Estimates for ideal, clean interfaces

Fm-3m Al(111) on Pm-3m CsAu(110) was studied in ML-predicted r²SCAN+rVV10 (remark: this method failed a lab check: work of separation), where its W_sep equals 0.99 J/m².
Within ML-predicted r²SCAN+rVV10, ScSi(001) grown on PrPt2(111) is found to have a W_sep of 2.83 J/m².
ZnF2(100) grown on TeO3(01-12) was studied in ML-predicted r²SCAN+rVV10, where its W_sep equals 1.57 J/m².
P63/mmc Mg(0001) on Fdd2 Y3Ge5(001) was studied in ML-predicted r²SCAN+rVV10, where its W_sep equals 1.53 J/m².
Within ML-predicted r²SCAN+rVV10, MoSe2(0001) grown on AlInP2(100) [zincblende (110)] is found to have a W_sep of 0.3 J/m².
a film of Ce(001) on polar orthorhombic hafnia-structured HfO2(210) was studied in ML-predicted r²SCAN+rVV10 (remark: this method failed a lab check: a work of adhesion's change between two substrates), where its W_sep equals 1.82 J/m².
HfSi(001) grown on hexagonal Co(0001) was studied in ML-predicted r²SCAN+rVV10, where its W_sep equals 3.19 J/m².
MgV2O6(001) grown on BaAu2O4(110) was studied in ML-predicted r²SCAN+rVV10, where its W_sep equals 0.77 J/m².
Within ML-predicted r²SCAN+rVV10, Fe(111) grown on CaZn2As2(0001) (remark: this method failed a lab check: work of separation) is found to have a W_sep of 2.55 J/m².
Within ML-predicted r²SCAN+rVV10, ZrRh3(100) grown on Mo3Ge(100) is found to have a W_sep of 5.13 J/m².
Ni3Si(100) grown on Nb3S4(10-10) was studied in ML-predicted r²SCAN+rVV10, where its W_sep equals 2.4 J/m².
YGa2(0001) grown on CoAl(100) was studied in ML-predicted r²SCAN+rVV10, where its W_sep equals 4.72 J/m².
CdO(100) grown on MoSe2(0001) was studied in ML-predicted r²SCAN+rVV10, where its W_sep equals 0.52 J/m².
Fd-3m TiW(100) [bcc (100)] on Pnma BaH2(011) was studied in ML-predicted r²SCAN+rVV10 (remark: this method failed a lab check: work of separation), where its W_sep equals 1.56 J/m².
Within ML-predicted r²SCAN+rVV10, TbZn(100) grown on NaYS2(0001) (remark: this method failed a lab check: work of separation) is found to have a W_sep of 0.86 J/m².
Within ML-predicted r²SCAN+rVV10, CoPt(001) grown on NiSb(0001) is found to have a W_sep of 3.46 J/m².
Ti5Si4(001) grown on PtAl(110) was studied in ML-predicted r²SCAN+rVV10, where its W_sep equals 3.52 J/m².
PtS(101) grown on Sr4P2O(001) was studied in ML-predicted r²SCAN+rVV10, where its W_sep equals 1.2 J/m².
Within ML-predicted r²SCAN+rVV10, CuAl2(110) grown on Zr(10-10) is found to have a W_sep of 3.29 J/m².
Co2Si(101) grown on GeSb2Te4(0001) was studied in ML-predicted r²SCAN+rVV10 (remark: this method failed a lab check: work of separation), where its W_sep equals 1.69 J/m².
Within ML-predicted r²SCAN+rVV10, Fm-3m Ac(111) on Fm-3m Ar(111) (remark: this method failed a lab check: work of separation) is found to have a W_sep of 0.09 J/m².
Within ML-predicted r²SCAN+rVV10, P63/mmc Hf(0001) on P42/mnm Ti2N(111) is found to have a W_sep of 4.2 J/m².
HfMo2(111) grown on TiW(110) [bcc (110)] was studied in ML-predicted r²SCAN+rVV10, where its W_sep equals 5.1 J/m².
Within ML-predicted r²SCAN+rVV10, Cu(111) grown on ZnSe2(100) (remark: this method failed a lab check: work of separation) is found to have a W_sep of 1.62 J/m².
Within ML-predicted r²SCAN+rVV10, a film of Na(110) on OsO2(101) (remark: this method has passed no lab check, and failed one on pairs that react) is found to have a W_sep of 1.68 J/m².
Within ML-predicted r²SCAN+rVV10, Cmcm Pd3Te2(010) on P63/mmc Ti(10-10) is found to have a W_sep of 3.64 J/m².
a film of CuAu(101) on WO2(111) was studied in ML-predicted r²SCAN+rVV10 (remark: this method has passed no lab check, and failed one on pairs that react), where its W_sep equals 1.95 J/m².
Fm-3m SrS(100) on I41/a SrMoO4(001) was studied in ML-predicted r²SCAN+rVV10, where its W_sep equals 0.44 J/m².
Within ML-predicted r²SCAN+rVV10, a film of Na(110) on brookite-structured TiO2(110) (remark: this method failed a lab check: a work of adhesion's change between two substrates) is found to have a W_sep of 1.37 J/m².
Within ML-predicted r²SCAN+rVV10, V(110) grown on Sr(0001) is found to have a W_sep of 1.93 J/m².
Within ML-predicted r²SCAN+rVV10, P42/nmc Nb4O5(100) on Pnnm Ti2Se(100) is found to have a W_sep of 3.95 J/m².
Within ML-predicted r²SCAN+rVV10, Fm-3m CaF2(111) on Cccm SrGa2Te4(010) is found to have a W_sep of 0.35 J/m².